Estimates, from a fitted model

# ML-estimated band gap [eV]; ML-estimated ΔH_f [eV/at.]; ML-estimated Debye temperature θ_D [kelvin]; ML-estimated bulk modulus [GPa]; ML-estimated volume per atom [Å³]
Ba2SbN3 (space group P63mc, hexagonal): 1.7, -0.59, 271, 66, 20.0
Fe0.08In1.92O3 (iron indium oxide) (space group Ia-3, cubic): 3.0, -1.88, 420, 183, 12.9
ZnHg3Se2Br4: 2.2, -0.65, 124, 21.7, 30
EuHgPbS4 (europium mercury lead sulfide): 1.6, -1.00, 178, 49.0, 25
K3Sb11 (potassium antimonide): 0.70, -0.21, 152, 19.1, 35
SmNbSe4 (samarium niobium selenide): 1.0, -1.36, 226, 64, 24
Al0.62Ga0.38Sb (aluminum gallium antimonide): 1.3, -0.25, 286, 58, 29
RbCoZrTe0.45Se2.55: 0.53, -1.18, 194, 33.5, 26
Ca3PrCdSbO8: 4.0, -2.76, 426, 124, 13.7
ZnMo2NiO6 (zinc molybdenum nickel oxide): 1.7, -1.81, 450, 176, 10.5
Ba2Si4O9F2: 7.4, -3.41, 434, 71, 14.0
O7TaFe3: 2.0, -2.12, 500, 183, 11.3
Cs6AlP0.03Sb2.97: 1.0, -0.58, 110, 15.7, 44
K0.1Na0.9O2 (potassium sodium oxide) (space group Pnnm, orthorhombic): 1.9, -0.93, 327, 26.1, 14.4
MnIr0.06C1.94 (manganese iridium carbide): 1.8, 0.25, 516, 121, 10.5
Rb0.15Cs0.85PbI3: 1.9, -1.06, 102, 11.7, 46